Values estimated by a neural network (not simulated directly)

ML-r²SCAN with HSE06's shift predicts that amorphous Si0.4Al0.31Hf0.29O1.252N0.395 (remark: a learned potential made the glass; this method failed a lab check) has an estimated optical band gap (Tauc) of 4.60 eV. ML-r²SCAN with HSE06's shift gives amorphous Si48Hf39Y13 oxide (remark: a learned potential made the glass; this method failed a lab check) an estimated optical band gap (Tauc) of 6.06 eV. ML-r²SCAN with HSE06's shift predicts that amorphous Si65Nb35 oxynitride with 8% N (remark: a learned potential made the glass; this method failed a lab check) has an estimated optical band gap (Tauc) of 4.19 eV. ML-r²SCAN with HSE06's shift gives amorphous Si73Ru16Zr11 oxide (remark: a learned potential made the glass; this method failed a lab check) an estimated optical band gap (Tauc) of 4.45 eV.